Predictions of a model fitted to DFT for known or invented materials (not calculations):

[ML-r²SCAN+U on a learned potential's paths] BaMn2O(VO4)2 (C2), Ba vacancy migration, ion charge: 2, path: the easiest: diffusion energy barrier = 2.11 eV
[ML-r²SCAN on a learned potential's paths] V3BiN (Cmcm), N vacancy migration, path: the easiest: diffusion energy barrier = 2.04 eV
[ML-r²SCAN+rVV10 on a learned potential's paths] Rb2Li2PuTe4 (C2/m), Pu_i diffusion, ion charge: 1, path: the easiest: diffusion energy barrier = 0.87 eV
[ML-HSE06 on a learned potential's paths] NaNbN2 (R-3m), Na_i diffusion, ion charge: 2, path: the easiest: diffusion energy barrier = 0.31 eV
[ML-HSE06 on a learned potential's paths] BaHfGe3O9 (P-6c2), Ba_i diffusion, ion charge: 2, path: the easiest: diffusion energy barrier = 2.01 eV
[ML-r²SCAN on a learned potential's paths] Ag2TeF6 (P42/mnm), F_i diffusion, ion charge: -1, path: the easiest: diffusion energy barrier = 0.28 eV
[ML-r²SCAN on a learned potential's paths] silicon(IV) oxide (P21/c), O vacancy migration, ion charge: -2, path: the easiest: diffusion energy barrier = 1.03 eV
[ML-r²SCAN on a learned potential's paths] tricopper nitride (Pm-3m), Cu vacancy migration, ion charge: 1, path: the easiest: diffusion energy barrier = 0.67 eV
[ML-r²SCAN on a learned potential's paths] YMgIn (P-62m), In_i diffusion, path: the easiest: diffusion energy barrier = 0.60 eV
[ML-r²SCAN+rVV10 on a learned potential's paths] KInSe2 (C2/c), K migration by the interstitial mechanism, charge: 1, path: the easiest: diffusion energy barrier = 0.25 eV
[ML-HSE06 on a learned potential's paths] scandium orthovanadate (I41/amd), Sc vacancy migration, ion charge: 3, path: the easiest: diffusion energy barrier = 2.02 eV
[ML-r²SCAN+rVV10 on a learned potential's paths] BiAs3N6 (R-3m), N_i diffusion, path: the easiest: diffusion energy barrier = 1.31 eV